Nb<sub>3</sub>N<sub>2</sub> (#166) by ML-HSE → predicted bandgap energy 0.00 eV